Machine-learning estimates, not calculations

Within estimated r2SCAN+rVV10, the ZrSi2 (010)/β-Co (100) interface is found to have an interface separation energy of 4.94 J m⁻².
the Ta (100)/Ge3N4 (10-10) interface was studied in estimated r2SCAN+rVV10 (remark: this method failed a lab check: work of separation), where its interface separation energy equals 4.38 J m⁻².
La (111) on TaSi2 (0001) was studied in estimated r2SCAN+rVV10 (remark: this method has passed no lab check, and failed one on pairs that react), where its work of interfacial separation per unit area equals 3 J m⁻².
Within estimated r2SCAN+rVV10, the TbAs (100)/BaO (100) interface (remark: this method failed a lab check: work of separation) is found to have an interface separation energy of 0.62 J m⁻².